BeZnTe2 (space group P-4m2) by ML-r2SCAN+rVV10 and r2SCAN → largest thin-film piezoelectric coefficient e31,f 0.12 C m⁻²